Properties predicted by machine learning for real and hypothetical materials (not first-principles results):

crystal	space group	method	elastic modulus c12 [GPa]
CuPdYSb₂	I-4m2	ML-r2SCAN	70
HfAsCo₂Cu₂Ni₂	P-4m2	ML-r2SCAN	101
Li5F8	C2/m	ML-r2SCAN	29
Pt₂Al₃MnSr₃	P-62m	ML-r2SCAN	38
C2F3AgN6O2	P21/c	ML-r2SCAN+rVV10	16
Pd₃Cu₂In₈Ti₄Mg₄	P4mm	ML-r2SCAN	57
Rh₈Ca₃Y	R3m	ML-r2SCAN	108
SnZrBa₂O₆	Fm-3m	ML-r2SCAN	92
Ca₅P₃O₁₂Br	P6₃/m	ML-r2SCAN	51
CoFeV₂O₈	P2₁/m	ML-r2SCAN+U	53
Al₄IrNiZr₂	Amm2	ML-r2SCAN	128
Pd₄Ga₂ScLa	Immm	ML-r2SCAN	91
BeSn₈Te₃₂Pd₁₆Pb₇	P-1	ML-r2SCAN	36
Sn₃TiO₈	P1	ML-r2SCAN	129
Sr₂OF₂	Ibam	ML-r2SCAN	40
Au₄AlSc₃	I4/mmm	ML-r2SCAN	83
AlY₃Cl	Pm-3m	ML-r2SCAN	36
Sc6NiBi2	P-62m	ML-r2SCAN	48
Rh₅Fe₅Zr₁₂Mg₈	P4/mmm	ML-r2SCAN	61
CuNi5Te	P4/mmm	ML-r2SCAN	125
Ni₂LuAsN	P-1	ML-r2SCAN	105
Ti₃Gd₂O₉	P2₁	ML-r2SCAN	106
CdScO₅As	Pmn2₁	ML-r2SCAN	72
Ti₄ScZr₂YSb₄	P4mm	ML-r2SCAN	94